Neural-network predictions for known or invented materials (not calculations)

Task: estimate the ML-r²SCAN+rVV10 result for orthorhombic Ga2GeN4Zn (Pmn21) (temperature: 300).
Answer: mean lattice thermal conductivity with one isotope of each element at 300 K by the Boltzmann equation in r2SCAN 101 W/(m K)

Task: estimate the ML-HSE06 + SOC result for the In0.1875Al0.0625Ga0.75As/In0.125Al0.875As0.6875Sb0.3125 heterojunction (substrate: In0.25Ga0.75As(001)) (remark: this method failed a lab check).
Answer: electron barrier from the first layer into the second 0.49 eV

Task: estimate the ML-HSE06 + SOC result for the In0.75Al0.25P0.5Sb0.5/In0.125Al0.875As0.625Sb0.375 heterojunction (substrate: Al0.9375Ga0.0625Sb(001)) (remark: this method failed a lab check).
Answer: hole barrier from the first layer into the second 0.04 eV

Q: What does ML-DFT (r2SCAN) give for the Cd_Cu + Cu_Cd antisite pair in tetragonal CdCu2GeSe4 (I-42m) (charge: 0)?
A: The energy to exchange two nearby atoms is 0.29 eV.